# A fitted model's guesses (not simulated directly)

We ran ML-r²SCAN+rVV10 on P21/c PrCuS2(001) on Fm-3m Co2MnSn(111) (remark: this method failed a lab check) and found that its interface separation energy is 2.42 J/m².
When Bi (0001) [R-3m] on top of NiSi (011) [Pnma] is calculated with ML-r²SCAN+rVV10 (remark: this method failed a lab check), the interface separation energy is 1.12 J/m².
We ran ML-r²SCAN+rVV10 on Cu3NbS4 (100) [P-43m] on top of CuInSe2 (110) [I-42d] (remark: this method failed a lab check) and found that its interface separation energy is 0.64 J/m².
We ran ML-r²SCAN+rVV10 on Ti (10-10) [P6_3/mmc] on top of BaSrTi2O6 (110) [I4mm] [perovskite (100)] (remark: this method failed a lab check) and found that its interface separation energy is 3.44 J/m².